Rough figures, taken from calculations and perturbed at random

Within approximate hybrid DFT (HSE06), a scandium atom occupying a hafnium lattice site complexed with a silicon atom occupying a hafnium lattice site (Sc_Hf–Si_Hf) in baddeleyite-type hafnium oxide (remark: the host may rearrange around Sc_Hf(+1)) is found to have a binding energy ((Sc_Hf–Si_Hf)^{+2} formed from Sc_Hf^{+1} + Si_Hf^{+1}, energy released on pairing) of 0.26 eV.